Approximate values from a learned model:

[ML-r2SCAN+rVV10 with HSE06 band edges] Ba2GeS5 in C2/m, S on Ba's site (remark: further charges may be stable): E(-/0) - E_VBM = 1.44 eV